NiSi2(110)–1L-WSe2 interface by ML-r2SCAN+rVV10 with HSE06 band edges (remark: this method failed a lab check) → electron Schottky barrier 1.22 eV
monolayer ZrNCl on Ir(110) by ML-r2SCAN+rVV10 with HSE06 band edges (remark: this method failed a lab check) → electron Schottky barrier 0.12 eV